These calculated values have been blurred a little, so none is exact.

Approximate r²SCAN+rVV10 with HSE06 band edges | PbI2 on In2Se3-up | electron barrier from the lower sheet into the upper | 0.91 eV
This section concerns a vertical ZrS2/SnSe2 heterostructure of monolayers, whose electron barrier from the lower sheet into the upper in approximate r²SCAN+rVV10 with HSE06 band edges is -0.07 eV.
The approximate r²SCAN+rVV10 with HSE06 band edges value of the electron barrier from the lower sheet into the upper for a vertical Sb2Te3/ZrNCl heterostructure of monolayers is 0.28 eV.
For a vertical CH/ZrNCl heterostructure of monolayers (remark: unreliable, as it has next to no gap), approximate r²SCAN+rVV10 with HSE06 band edges gives the electron barrier from the lower sheet into the upper as about 3.1 eV.
